iron monosilicide (space group Cmcm), Si vacancy (V_Si) diffusion, path: the easiest / ML-r²SCAN on a learned potential's paths / migration barrier Em: 0.64 eV
Li2NiScF7 (space group Imm2), Li vacancy (V_Li) diffusion, ion charge: 1, path: the easiest / ML-r²SCAN+U on a learned potential's paths / migration barrier Em: 0.53 eV
KCrSe2 (space group Fd-3m), Se vacancy (V_Se) diffusion, ion charge: -2, path: the easiest / ML-r²SCAN+rVV10 on a learned potential's paths / migration barrier Em: 1.11 eV
Cs3Ni2Se4 (space group P-1), Ni vacancy (V_Ni) diffusion, ion charge: 1, path: the easiest / ML-HSE06 on a learned potential's paths / migration barrier Em: 0.95 eV
Ca5Sn2As6 (space group Pbam), Ca migration by the interstitial mechanism, charge: 2, path: the easiest / ML-HSE06 on a learned potential's paths / migration barrier Em: 0.72 eV
HgTe (space group F-43m), Hg migration by the interstitial mechanism, charge: 2, path: the easiest / ML-HSE06 on a learned potential's paths / migration barrier Em: 0.40 eV
Gd4Dy3BiI8O8 (space group P-1), Bi vacancy (V_Bi) diffusion, ion charge: 2, path: the easiest / ML-HSE06 on a learned potential's paths / migration barrier Em: 1.97 eV
Zn3Ca (space group Pm-3m), Zn vacancy (V_Zn) diffusion, path: the easiest / ML-r²SCAN on a learned potential's paths / migration barrier Em: 0.28 eV
barium diazide (space group P6cc), Ba vacancy (V_Ba) diffusion, ion charge: 2, path: the easiest / ML-HSE06 on a learned potential's paths / migration barrier Em: 1.44 eV
CdReO4Cl (space group C2/m), O interstitial migration, path: the easiest / ML-HSE06 on a learned potential's paths / migration barrier Em: 0.69 eV
PdW23N48 (space group C222), W migration by the interstitial mechanism, charge: 2, path: the easiest / ML-r²SCAN on a learned potential's paths / migration barrier Em: 1.63 eV
Mg5Ge6 (space group Cmmm), Ge vacancy (V_Ge) diffusion, path: the easiest / ML-r²SCAN on a learned potential's paths / migration barrier Em: 0.49 eV